Estimates for ideal, clean interfaces

Q: What does ML-predicted r²SCAN+rVV10 give for the Immm V3B4(001)/I41/amd Mo2N(001) interface?
A: The ideal work of separation (W_sep) is 6.45 J m⁻².

Task: estimate the ML-predicted r²SCAN+rVV10 result for I4/mmm ZrAl3(001) on Cmcm Sr3Sn2O7(100) (remark: this method failed a lab check: work of separation).
Answer: ideal work of separation (W_sep) 1.62 J m⁻²

Task: estimate the ML-predicted r²SCAN+rVV10 result for the I4/mmm Gd2BiO2(101)/Pm-3m ZrRu(111) interface.
Answer: ideal work of separation (W_sep) 2.65 J m⁻²

Task: estimate the ML-predicted r²SCAN+rVV10 result for the Fm-3m Ca(111)/P63/mcm Zr5Al3C(10-11) interface.
Answer: ideal work of separation (W_sep) 1.91 J m⁻²

Q: What does ML-predicted r²SCAN+rVV10 give for a film of Nb(110) on Y-terminated YB2(11−21) (aluminium diboride structure) (remark: this method has passed no lab check, and failed one on pairs that react)?
A: The separation work is 2.2 J m⁻².

Task: estimate the ML-predicted r²SCAN+rVV10 result for the I4/mcm Ta2Ni(110)/P63/mmc Er(0001) interface.
Answer: ideal work of separation (W_sep) 3.88 J m⁻²

Task: estimate the ML-predicted r²SCAN+rVV10 result for the Fd-3m MgCu2(110)/P6/mmm NbAu2(11-20) interface.
Answer: ideal work of separation (W_sep) 3.27 J m⁻²

Q: What does ML-predicted r²SCAN+rVV10 give for the R3m Ga3PO7(11-20)/I4/mmm CaO2(001) interface?
A: The ideal work of separation (W_sep) is 1.49 J m⁻².

Q: What does ML-predicted r²SCAN+rVV10 give for the P63/mmc NiAs(10-10)/Cmcm Sr2Ta2O7(010) interface (remark: this method failed a lab check: work of separation)?
A: The ideal work of separation (W_sep) is 0.34 J m⁻².

Task: estimate the ML-predicted r²SCAN+rVV10 result for the P21/c Pd7Se2(001)/I4/mmm HfH2(101) interface.
Answer: ideal work of separation (W_sep) 2.62 J m⁻²

Q: What does ML-predicted r²SCAN+rVV10 give for the Fm-3m BaTe(100)/P4/nmm BiOCl(001) interface?
A: The ideal work of separation (W_sep) is 0.26 J m⁻².

Task: estimate the ML-predicted r²SCAN+rVV10 result for the P-3m1 Sc2C(0001)/Cmc21 Si2N2O(010) interface (remark: this method failed a lab check: work of separation).
Answer: ideal work of separation (W_sep) 3.12 J m⁻²

Task: estimate the ML-predicted r²SCAN+rVV10 result for the P6/mmm YCu5(10-10)/I4/mcm CuAl2(110) interface.
Answer: ideal work of separation (W_sep) 2.79 J m⁻²

Q: What does ML-predicted r²SCAN+rVV10 give for I4/m CsAgO(100) on I41/amd YVO4(110)?
A: The ideal work of separation (W_sep) is 0.66 J m⁻².

Task: estimate the ML-predicted r²SCAN+rVV10 result for P63/mmc Hf3Al3C5(0001) on I-42m Cu2CdGeTe4(110) (remark: this method failed a lab check: work of separation).
Answer: ideal work of separation (W_sep) 1.61 J m⁻²

Task: estimate the ML-predicted r²SCAN+rVV10 result for P63/mmc Ti2AlN(0001) on P213 CoSi(111).
Answer: ideal work of separation (W_sep) 5 J m⁻²

Q: What does ML-predicted r²SCAN+rVV10 give for I-42d CuGaS2(110) on Cc Cu2SnS3(010)?
A: The ideal work of separation (W_sep) is 1.37 J m⁻².

Q: What does ML-predicted r²SCAN+rVV10 give for the I4/m Hf5Te4(110)/Cmmm BiTi8O7(010) interface?
A: The ideal work of separation (W_sep) is 0.99 J m⁻².

Task: estimate the ML-predicted r²SCAN+rVV10 result for P21/m HfSe3(10-1) on P63/mmc BaAgSb(10-10).
Answer: ideal work of separation (W_sep) 0.93 J m⁻²

Q: What does ML-predicted r²SCAN+rVV10 give for the Fm-3m PrH2(111)/I4/m Ti5Se4(100) interface?
A: The ideal work of separation (W_sep) is 0.86 J m⁻².

Q: What does ML-predicted r²SCAN+rVV10 give for the Cmc21 MoP2(111)/P-6m2 NbN(10-11) interface?
A: The ideal work of separation (W_sep) is 3.59 J m⁻².

Task: estimate the ML-predicted r²SCAN+rVV10 result for the Pm-3m PdCu3(100)/C2/m NbSb2(20-1) interface.
Answer: ideal work of separation (W_sep) 2.38 J m⁻²

Task: estimate the ML-predicted r²SCAN+rVV10 result for the C2/c GdNbO4(010)/R-3m RbDyS2(11-20) interface.
Answer: ideal work of separation (W_sep) 0.67 J m⁻²

Q: What does ML-predicted r²SCAN+rVV10 give for the Cmcm YGe3(010)/F-43m HfPdSn(100) interface (remark: this method failed a lab check: work of separation)?
A: The ideal work of separation (W_sep) is 2.57 J m⁻².